Output of a DFT surrogate:

Compound, Space group, Case, Method, Remark, Result
ordered Zn0.5Mg0.5S, "P-4m2, tetragonal", "S vacancy migration, ion charge: -2, path: the easiest", ML-HSE06 on a learned potential's paths, -, migration barrier Em 1.34 eV
LaRh2ZnSi, P4/nmm, (100) surface, ML-r2SCAN, -, surface energy 1.46 J/m2
Ag2CdSiSeS3, "P-1, triclinic", -, ML-r2SCAN, -, static εr 9.5
BaZnO2(10-10)/rhombohedral Al2O3(11-23) heterojunction, -, -, ML-r²SCAN+rVV10 with HSE06 band edges, -, valence band step from Al2O3 to BaZnO2 1.00 eV
TaTi6Co9Si4Ge, "P6_122, hexagonal", -, ML-r2SCAN, -, enthalpy of formation -0.61 eV atom⁻¹
crystalline Al3Ti gate electrode on amorphous SiO2, -, -, ML-r2SCAN, a learned potential made the glass, work per unit area to separate the interface without relaxation 1.03 J/m2
Fe65W21Zr14 metallic glass, -, -, ML-r2SCAN, a learned potential made the glass, volumetric mass density 10.27 g/cm³
a-(Ta2O5)0.68(B2O3)0.32, -, -, ML-r²SCAN with HSE06's shift, a learned potential made the glass; this method failed a lab check, predicted E_Tauc 4.81 eV
PuBr3-type NpBr3, -, -, ML-HSE06, -, high-frequency dielectric constant 4.34
Cu2SnTe3(010)/cubic C(110), -, -, ML-r²SCAN+rVV10 with HSE06 band edges, this method failed a lab check, Schottky barrier Φn 3.98 eV
Cs2Cu2NbTe4, "C222, orthorhombic", "neutral vacancy on the Te sublattice (V_Te), Te-rich", ML-r²SCAN+rVV10, -, ΔEf 3.31 eV
Rh5VSb2, "I4/mcm, tetragonal", "V–Sb antisite pair, charge: 0", ML-r2SCAN, -, site-exchange energy for two neighboring atoms 1.05 eV
Ba5B18 (110), "P4/mmm, tetragonal", -, ML-r²SCAN+rVV10, -, surface energy 1.15 J/m2
Tc7Cu3, C2/m, -, ML-PBEsol, -, shear modulus 109 GPa
Rb8Pu4I3Br20Cl, "I4mm, tetragonal", -, ML-r²SCAN+rVV10, -, me* 17.3 m₀
LaSn, "Pnma, orthorhombic", -, ML-r2SCAN, -, orientation-averaged linear expansion coefficient α(300 K) 11.6 10⁻⁶/K